Y2Sc6FeSn2 (P2_12_12, No. 18) / ML-r2SCAN+rVV10 / enthalpy of formation -0.36 eV per atom
Pt6ZnGa5 (P-62m, No. 189) / ML-r²SCAN / enthalpy of formation -0.67 eV per atom
BaErAl3O7 (Cmm2, No. 35) / ML-r²SCAN / enthalpy of formation -3.46 eV per atom
O3RuPb (Pnma) / ML-r²SCAN / enthalpy of formation -1.19 eV per atom